These calculated values have been blurred a little, so none is exact

compound & space group & case & theory & remark & binding energy for (Al$_\text{Hf}$–F$_\text{O}$)$^{2+}$ formed from Al$_\text{Hf}^{+}$ + F$_\text{O}^{+}$ (positive = bound) [eV] \\
\hline
o-hafnia & Pca2$_{1}$, #29 & complex of F incorporated on the O sublattice and Al incorporated on the Hf sublattice & approximate hybrid DFT (HSE06) & the host may rearrange around Al_Hf–F_O(+2); the host may rearrange around Al_Hf(+1) & 0.16 \\